# ML estimates

We ran ML-r2SCAN+rVV10 on Ru(0001) on SrMoO3(110) (cubic perovskite structure) (remark: this method failed a lab check) and found that its interface separation energy is 2.40 J m⁻².

We ran ML-r2SCAN+rVV10 on the Rh(001)/tugarinovite-type MoO₂(010) interface (remark: this method failed a lab check) and found that its interface separation energy is 2.23 J m⁻².

We ran ML-r2SCAN+rVV10 on the TiN(001)/HfO₂(001) (baddeleyite type) interface (remark: this method failed a lab check) and found that its interface separation energy is 1.40 J m⁻².

We ran ML-r2SCAN+rVV10 on the CoAl(110)/B-type pentoxide-type Ta₂O₅(110) interface (remark: this method failed a lab check) and found that its interface separation energy is 1.21 J m⁻².

When the Cu(001)/wurtzite-type BeO(112̄0) interface is calculated with ML-r2SCAN+rVV10 (remark: this method failed a lab check), the interface separation energy is 0.69 J m⁻².

We ran ML-r2SCAN+rVV10 on the V(110)/α-MoB-type WB(112) interface (remark: this method failed a lab check) and found that its interface separation energy is 5.29 J m⁻².

We ran ML-r2SCAN+rVV10 on the Co(0001)/rock salt-type HfC(110) interface (remark: this method failed a lab check) and found that its interface separation energy is 4.41 J m⁻².

We ran ML-r2SCAN+rVV10 on the Ca(111)/Sr-terminated orthorhombic perovskite-type SrHfO₃(101) interface (remark: this method failed a lab check) and found that its interface separation energy is 0.98 J m⁻².

When the Ru(0001)/rock salt-type NaF(001) interface is calculated with ML-r2SCAN+rVV10 (remark: this method failed a lab check), the interface separation energy is 0.44 J m⁻².

When the Hf(0001)/monazite-type LaPO₄(001) interface is calculated with ML-r2SCAN+rVV10 (remark: this method failed a lab check), the interface separation energy is 1.46 J m⁻².

When the Na(110)/wolframite-type InTaO₄(010) interface is calculated with ML-r2SCAN+rVV10 (remark: this method failed a lab check), the interface separation energy is 1.29 J m⁻².

When the Ag(001)/Al-terminated 211 MAX-type Ti₂AlC(0001) interface is calculated with ML-r2SCAN+rVV10 (remark: this method failed a lab check), the interface separation energy is 2.36 J m⁻².

We ran ML-r2SCAN+rVV10 on the Zn(0001)/γ-LiAlO2-type LiAlO₂(100) interface (remark: this method failed a lab check) and found that its interface separation energy is 0.40 J m⁻².

When Ga(010) on CaO(001) (rock salt structure) is calculated with ML-r2SCAN+rVV10 (remark: this method failed a lab check), the interface separation energy is 0.66 J m⁻².

When the Sn(100)/delafossite-type PtCoO₂(011̄2) interface is calculated with ML-r2SCAN+rVV10 (remark: this method failed a lab check), the interface separation energy is 1.55 J m⁻².

We ran ML-r2SCAN+rVV10 on the Cd(0001)/Sn-terminated 211 MAX-type Ti₂SnC(0001) interface (remark: this method failed a lab check) and found that its interface separation energy is 1.20 J m⁻².

We ran ML-r2SCAN+rVV10 on the Au(001)/Ti-terminated Mn5Si3-type Ti₅Si₃(0001) interface (remark: this method failed a lab check) and found that its interface separation energy is 3.50 J m⁻².

We ran ML-r2SCAN+rVV10 on the K(110)/rutile-type SnO₂(110) interface (remark: this method failed a lab check) and found that its interface separation energy is 1.50 J m⁻².

We ran ML-r2SCAN+rVV10 on the In(101)/rock salt-type BaO(110) interface (remark: this method failed a lab check) and found that its interface separation energy is 1.11 J m⁻².

We ran ML-r2SCAN+rVV10 on the Rh(001)/Sr-terminated cubic perovskite-type SrMoO₃(001) interface (remark: this method failed a lab check) and found that its interface separation energy is 1.80 J m⁻².

We ran ML-r2SCAN+rVV10 on Tl(0001) on CaZrO3(001) (orthorhombic perovskite structure) (remark: this method failed a lab check) and found that its interface separation energy is 0.55 J m⁻².

We ran ML-r2SCAN+rVV10 on Sc(0001) on W2B(101) (CuAl2 structure) (remark: this method failed a lab check) and found that its interface separation energy is 4.38 J m⁻².

When Ti(0001) on Nb2O5(111) (B-type pentoxide structure) is calculated with ML-r2SCAN+rVV10 (remark: this method failed a lab check), the interface separation energy is 3.93 J m⁻².

We ran ML-r2SCAN+rVV10 on the Pt₃Sn(111)/fluorite-type ThO₂(111) interface (remark: this method failed a lab check) and found that its interface separation energy is 1.02 J m⁻².

When the CuPd(110)/TiSi₂(010) (C49 type) interface is calculated with ML-r2SCAN+rVV10 (remark: this method failed a lab check), the interface separation energy is 3.67 J m⁻².

We ran ML-r2SCAN+rVV10 on the Al(111)/rock salt-type NbC(110) interface (remark: this method failed a lab check) and found that its interface separation energy is 3.53 J m⁻².

We ran ML-r2SCAN+rVV10 on the Ni(111)/rhenium diboride-type ReB₂(101̄0) interface (remark: this method failed a lab check) and found that its interface separation energy is 4.88 J m⁻².

We ran ML-r2SCAN+rVV10 on the Pt(001)/ζ-Fe2N-type Mo₂C(101) interface (remark: this method failed a lab check) and found that its interface separation energy is 4.55 J m⁻².

When the Bi(0001)/rhenium trioxide-type ReO₃(110) interface is calculated with ML-r2SCAN+rVV10 (remark: this method failed a lab check), the interface separation energy is 0.44 J m⁻².

When the Ir(001)/rock salt-type TaC(001) interface is calculated with ML-r2SCAN+rVV10 (remark: this method failed a lab check), the interface separation energy is 4.20 J m⁻².

We ran ML-r2SCAN+rVV10 on the Ni(001)/fluorite-type CaF₂(110) interface (remark: this method failed a lab check) and found that its interface separation energy is 0.71 J m⁻².

We ran ML-r2SCAN+rVV10 on the Pt₃Sn(111)/TiO₂(001) (brookite type) interface (remark: this method failed a lab check) and found that its interface separation energy is 0.95 J m⁻².